compound	symmetry	system	functional	migration barrier [eV]
rubidium titanium telluride RbTiTe2	C2/c	vacancy-mediated tellurium self-diffusion, ion charge: -2, path: the easiest	ML-r2SCAN+rVV10 on a learned potential's paths	0.76